Task: estimate the ML-r²SCAN+rVV10 with HSE06 band edges result for a Td-WTe₂ contact to MoSi₂N₄ monolayer (remark: this method failed a lab check).
Answer: electron barrier 0.95 eV

Task: estimate the ML-r²SCAN+rVV10 with HSE06 band edges result for monolayer TiS3 on Ir(110) (remark: this method failed a lab check).
Answer: electron barrier 0.19 eV

Task: estimate the ML-r²SCAN+rVV10 with HSE06 band edges result for a RuO₂(110) contact to ZrSe₂ monolayer (remark: this method failed a lab check).
Answer: electron barrier 0.57 eV

Task: estimate the ML-r²SCAN+rVV10 with HSE06 band edges result for monolayer PbI2 on Ti3C2Cl2 (remark: this method failed a lab check).
Answer: electron barrier 0.38 eV

Q: What does ML-r²SCAN+rVV10 with HSE06 band edges give for monolayer WSSe (S side down) on TaC(100) (remark: this method failed a lab check)?
A: The electron barrier is 0.19 eV.

Task: estimate the ML-r²SCAN+rVV10 with HSE06 band edges result for monolayer HfS2 on ZrTe2 (remark: this method failed a lab check).
Answer: electron barrier 0.29 eV

Task: estimate the ML-r²SCAN+rVV10 with HSE06 band edges result for monolayer GeSe on Rh(110) (remark: this method failed a lab check).
Answer: electron barrier 0.88 eV

Q: What does ML-r²SCAN+rVV10 with HSE06 band edges give for a Cd(101̄0) contact to InSe monolayer (remark: this method failed a lab check)?
A: The electron barrier is 0.14 eV.